Machine-learning estimates, not calculations

When N on interstitial sites [+3] in 4H-SiC is calculated with ML-r2SCAN, the migration barrier is 1.49 eV.
We ran ML-estimated r2SCAN on interstitial Ni, q = +2 in zinc-blende GaP and found that its migration enthalpy is 0.84 eV.
We ran estimated HSE06 on vacancy-assisted Zr on Zn sites (with V_Zn), q = 0 in wurtzite ZnO and found that its hopping barrier for long-range diffusion is 1.53 eV.
When La_C bound to a nearest-neighbour C vacancy in the +3 charge state in C (diamond-cubic) is calculated with ML-predicted HSE06, the migration enthalpy is 9.14 eV.
We ran estimated HSE06 on Ge on interstitial sites in the +2 charge state in zinc-blende ZnTe and found that its hopping barrier for long-range diffusion is 1.01 eV.
When Cu on the Ru site paired with a Ru vacancy in hcp Ru is calculated with ML-predicted r2SCAN, the long-range migration barrier is 2.08 eV.
We ran ML-estimated r2SCAN on the N interstitial in charge state -1 in zinc-blende InP and found that its migration energy is 1.52 eV.
We ran ML-predicted r2SCAN on diffusing Bi interstitials, q = +3 in zinc-blende ZnSe and found that its diffusion barrier is 1.25 eV.
When interstitial Mn atoms in the +1 charge state in TiO2 in I41/amd (anatase) is calculated with estimated HSE06, the hopping barrier for long-range diffusion is 1 eV.
We ran surrogate r2SCAN on Sr_Ge–V_Ge pair with charge -6 in GeO2 (rutile) and found that its energy barrier for diffusion (excluding formation) is 2.61 eV.
We ran surrogate HSE06 on Lu_Ga bound to a nearest-neighbour Ga vacancy [-3] in zinc-blende GaAs and found that its migration barrier is 2.25 eV.
When the -1 state of I_As with a neighbouring V_As in zinc-blende AlAs is calculated with estimated r2SCAN, the migration energy is 3.05 eV.